Properties predicted by machine learning for real and hypothetical materials

TiN(001)/GaN(10−10) (wurtzite structure) interface by ML-r²SCAN+rVV10 (remark: this method failed a lab check) -> interface separation energy 1.33 J m⁻²